{"formula": "orthorhombic BiSbSeS₂", "sg": "Pnma", "case": "S-site H", "xc": "ML-HSE06", "remark": "further charges may be stable", "ε(0/1-) − E_v [eV]": 1.27}